Machine-learning estimates, not calculations

1. HfO2 (Pca21), Na on Hf's site next to Se on O's site: ML-HSE06 hybrid DFT (remark: shallow levels aren't counted) (-/3-) defect level above the top of the valence band 2.65 eV
2. α-Al2O3 (R-3c), Cl–Ca complex (Cl_i–Ca_Al): ML-predicted HSE06 hybrid DFT Eb for Fermi level at the conduction band minimum (> 0 is attractive) 0.3 eV
3. wurtzite GaN, pair made of the vanadium interstitial and a Li-on-Ga substitution: ML-HSE06 hybrid DFT (remark: shallow levels aren't counted) (+/0) defect level above the top of the valence band 2.4 eV
4. diamond cubic Si (Fd-3m), Au on Si's site next to Pd on Si's site: surrogate HSE06 hybrid DFT (remark: shallow levels aren't counted) (+/0) defect level above the top of the valence band 0.33 eV
5. 4H-SiC (P63mc), C on Si's site next to Ge on C's site: ML-estimated HSE06 hybrid DFT (remark: shallow levels aren't counted) (+/0) defect level above the top of the valence band 0.64 eV
6. monoclinic Ga2O3, Cr–Mg complex (Cr_i–Mg_Ga): ML-HSE06 hybrid DFT (remark: shallow levels aren't counted) (2+/+) defect level above the top of the valence band 1.83 eV
7. wurtzite ZnO (P63mc), Si–Re complex (Si_O–Re_Zn): ML-predicted HSE06 hybrid DFT Eb for Re_Zn^•• + Si_O^× ⇌ (Re_Zn-Si_O)^•• (> 0 is attractive) 0.91 eV
8. low quartz (SiO2), Zn–Sn complex (Zn_Si–Sn_Si): ML-estimated HSE06 hybrid DFT Eb for Sn_Si^× + Zn_Si^× ⇌ (Sn_Si-Zn_Si)^× (> 0 is attractive) 0.56 eV
9. diamond (C), Ni–Be complex (Ni_i–Be_i): estimated HSE06 hybrid DFT Eb for Fermi level in the middle of the gap (> 0 is attractive) 0.84 eV
10. bixbyite In2O3 (Ia-3), Ge on In's site next to Si on O's site: ML-estimated HSE06 hybrid DFT (remark: shallow levels aren't counted) (+/0) defect level above the top of the valence band 2.16 eV
11. cubic Y2O3, Zr–Zn complex (Zr_Y–Zn_Y): estimated HSE06 hybrid DFT (remark: shallow levels aren't counted) (2+/+) defect level above the top of the valence band 0.63 eV